Approximate values from a learned model for known or invented materials (not first-principles results).

Formula; Space group; System; Theory; Remark; Result
Ca4PdAg3; P4/mmm, #123; -; ML-r2SCAN meta-GGA; -; g(EF) 0.624 per eV per atom
ZrZn2B6; Pm, #6; -; ML-r2SCAN meta-GGA; -; αs (opaque sample) 47.9 %
Ba2Sr7Y3FePt16; R3m, #160; -; ML-r2SCAN meta-GGA; -; rms band velocity at the Fermi level 3.46 ×10⁵ m/s
FrLuTe2; R-3m, #166; H in an interstitial position, in the growth that favours it most; ML-r2SCAN+rVV10 with HSE06 band edges; further charges may be stable; defect formation energy of the -1 charge state for EF at the valence band edge 2.76 eV
Pa4MoPt4Rh5W5; R3m, #160; -; ML-r2SCAN meta-GGA; -; CIE 1976 lightness 81.0
Zn3P2S8; P-3m1, #164; -; ML-r2SCAN shifted to the HSE06 gap; -; ideal solar cell efficiency for a 0.5 μm thick absorber with direct absorption only 1.2 %
KCuPdO2; P212121, #19; -; ML-r2SCAN meta-GGA; -; maximum shear piezoelectric response d_shear 4.3 pC/N
Rb2Li2PdO4; C2/m; -; ML-r2SCAN shifted to the HSE06 gap; -; zero-frequency electronic refractive index 2.11